Surrogate-model predictions

bixbyite In2O3, hafnium atom occupying an indium lattice site next to a potassium interstitial defect (Hf_In–K_i) by estimated DFT-HSE06 -> pair binding energy for neutral pair from neutral constituents (energy cost of separating the pair) -0.29 eV
diamond-cubic Ge in Fd-3m, Ga on Ge's site next to Sb on Ge's site by ML-estimated DFT-HSE06 -> pair binding energy for (Ga_Ge-Sb_Ge)^0 formed from Ga_Ge^-1 + Sb_Ge^+1 (energy cost of separating the pair) 0.44 eV
alpha-quartz SiO2, sodium atom occupying a silicon lattice site next to an oxygen vacancy (Na_Si–V_O) by surrogate DFT-HSE06 -> pair binding energy for n-type limit, E_F = E_c (energy cost of separating the pair) 1.17 eV
orthorhombic HfO2 in Pca21, orthorhombic, yttrium atom occupying a hafnium lattice site next to a nitrogen interstitial defect (Y_Hf–N_i) by ML-estimated DFT-HSE06 -> pair binding energy for (Y_Hf-N_i)^+3 formed from Y_Hf^0 + N_i^+3 (energy cost of separating the pair) 0.88 eV
AlN, silicon atom occupying a nitrogen lattice site next to an oxygen interstitial defect (Si_N–O_i) by estimated DFT-HSE06 -> pair binding energy for neutral pair from neutral constituents (energy cost of separating the pair) 2.21 eV
β-Si3N4 in P63/m, C on Si's site next to Ga on Si's site by ML-estimated DFT-HSE06 -> pair binding energy for neutral pair from neutral constituents (energy cost of separating the pair) 0.93 eV
MgO, boron atom occupying a magnesium lattice site next to a copper atom occupying a magnesium lattice site (B_Mg–Cu_Mg) by ML-estimated DFT-HSE06 -> pair binding energy for (B_Mg-Cu_Mg)^+1 formed from B_Mg^+1 + Cu_Mg^0 (energy cost of separating the pair) 0.62 eV
monoclinic InGaZnO4 in P2/m, monoclinic, niobium atom occupying an indium lattice site next to a gallium vacancy (Nb_In–V_Ga), an ordered alloy by surrogate DFT-HSE06 -> pair binding energy for E_F = E_v + E_g/2 (energy cost of separating the pair) 1.71 eV